# Estimates from a network trained on simulations for materials that may not exist (not simulated directly)

We ran an ML model of a dielectric-dependent hybrid+SOC on the β-In0.5Ga1.5O3–β-Al1.25In0.5Ga0.25O3 heterointerface grown on β-Ga2O3(010) (remark: this method failed a lab check) and found that its hole barrier from the first layer into the second is 0.18 eV.